Q: What does an ML model of a dielectric-dependent hybrid + SOC give for β-Al1.25In0.5Ga0.25O3/β-Al0.5In0.25Ga1.25O3 on β-Al1.25Ga0.75O3(001) (remark: this method failed a lab check)?
A: The electron barrier from the first layer into the second is -0.2 eV.

Q: What does an ML model of a dielectric-dependent hybrid + SOC give for the β-In₀.₂₅Ga₁.₇₅O₃–β-AlIn₀.₅Ga₀.₅O₃ heterointerface, (010) orientation, at the in-plane lattice constant of β-Al₀.₅In₀.₂₅Ga₁.₂₅O₃ (remark: this method failed a lab check)?
A: The electron barrier from the first layer into the second is 0.3 eV.

Task: estimate the ML model of a dielectric-dependent hybrid + SOC result for the K₀.₅Ag₀.₅SbO₃–NaTaO₃ heterointerface, (001) orientation, at the in-plane lattice constant of LaScO₃ (remark: this method failed a lab check).
Answer: electron barrier from the first layer into the second 2.3 eV

Task: estimate the ML model of a dielectric-dependent hybrid + SOC result for the Ba₀.₅Sr₀.₅Zr₀.₂₅Ti₀.₇₅O₃–LaAl₀.₅Sc₀.₅O₃ heterointerface, (001) orientation, at the in-plane lattice constant of KTaO₃ (remark: this method failed a lab check).
Answer: electron barrier from the first layer into the second 2.7 eV